# Machine-learning estimates for materials that may not exist

| Crystal | Space group | System | Method | Remark | Result |
|---|---|---|---|---|---|
| tetragonal MgZn3Cd4O8 | No. 129 | T/K = 300 | ML-r2SCAN+U | - | isotopically pure κph 4.6 W/(m K) |
| 3C-Ag (111)/AgRhO2 (10-14) (R-3m) | - | - | ML-r2SCAN+rVV10 with HSE06 band edges | this method failed a lab check | barrier height ΦBn 1.25 eV |
| Al3Sc (111) in contact with SiO2 (101) (α-cristobalite structure) | - | - | ML-r2SCAN+rVV10 with HSE06 band edges | - | barrier height ΦBn 3.36 eV |
| Hf2Si/β-Ga2O3 (100) | - | - | ML-r2SCAN | - | interfacial energy γ -2.87 J/m^2 |
| tetragonal KBaScWO6 | No. 131 | interstitial oxygen | ML-r2SCAN with HSE06 band edges | further charges may be stable | (+1/0) level relative to the valence band maximum 1.01 eV |
| Ga5Co6Pt5 | Cm | (001) surface | ML-BEEF-vdW, on RPBE's structures | - | H adsorption energy (BEEF-vdW) -0.20 eV |
| Zn (0001) in contact with LaInO3 (100) (orthorhombic perovskite structure) | - | - | ML-r2SCAN+rVV10 with HSE06 band edges | - | barrier height ΦBn 1.27 eV |
| AgMg2GaSe4 | I-42m | - | ML-r2SCAN+rVV10 | without LO-TO splitting | top zone-centre optical mode 294 cm⁻¹ |
| orthorhombic Zr6V5Cu9Ge4(0 2 1) surface | No. 21 | - | ML-r2SCAN | - | S adsorption energy (r2SCAN) -3.60 eV |
| HfGe2/AlP (110) | - | - | ML-r2SCAN | - | interfacial energy γ 0.73 J/m^2 |
| hexagonal SrLaMgSbO6 | No. 174 | vacant strontium site | ML-r2SCAN with HSE06 band edges | further charges may be stable | (0/-1) level relative to the valence band maximum 0.97 eV |
| cubic FeNi3 (110)/hexagonal LaGa2 (10-12) interface, lattice match 4 | - | - | ML-r2SCAN+rVV10 | this method failed a lab check | work per unit area to separate the interface into two free surfaces 3.46 J/m^2 |
| tetragonal MnAlTe2(1 1 0) surface | No. 140 | - | ML-r2SCAN | - | IP 5.00 eV |
| Al0.0625Ga0.9375P–Al0.3125Ga0.6875P heterointerface on AlAs0.125P0.875(110) | - | - | ML-HSE06 with spin–orbit coupling | this method failed a lab check | CBO (Al0.3125Ga0.6875P relative to Al0.0625Ga0.9375P) -0.13 eV |
| Sc (10-10)/ML MoTe2 contact | - | - | ML-r2SCAN+rVV10 | - | unrelaxed work of adhesion 1.84 J/m^2 |
| orthorhombic ScTa3ZnPt3 | No. 31 | neutral vacant platinum site, Pt-rich | ML-r2SCAN | - | E_f 3.60 eV |